Compound	Method	Remark	Schottky barrier height for electrons [eV]
AuCu3 on InGaAs2(001)	ML-r2SCAN with HSE06 band edges	this method failed a lab check	0.0